Estimates, from a fitted model

# ML-estimated bandgap [electronvolts]; ML-estimated volume per atom V₀ [Å³]; ML-estimated bulk modulus K [gigapascals]
NaGaS2 | 3.55 22 36.0
Zn2BiI3S2 | 1.89 31 23.5
CuAgGaTe3 | 0.53 28 46.2
SrHgSnSe4 | 2.06 29 32.4
Eu2BN2Cl | 1.93 19.6 56
Ca3Sr4Au3O9F5 | 2.59 14.6 87
FeAg2GeS4 | 1.91 21 62
In0.95Al0.05As (F-43m) | 0.52 28 60
CdSe0.05Te0.95 | 1.45 33 41.7
CePS4 | 2.66 24 43.3
Nd0.92Dy0.08CoO2.985 | 0.99 10.8 179
SrAs2 (Cmcm) | 0.88 26 41.6
YOBr | 5.78 20 42.9
Sr2Ag3GeAs3S10 | 2.13 23 37.0
TlGaP2Se6 | 2.13 26 23.6
ReSe8Cl6 | 1.52 28 13.2
Ag2Bi5I8Br9 | 1.91 36 17.2
Ag1.9Na0.1Si4O9 | 4.48 13.2 76
Ba2V4(SeO6)3 | 2.42 14.4 44.9
Ca2WO5 | 3.91 12.9 105
Cd0.14Sr0.86O | 4.42 16.4 98
NdCuSeO | 2.65 17.5 87
Ca6Ge2Bi2O5 | 1.16 20 62
HoI2.95Br0.05 | 3.46 42 14.9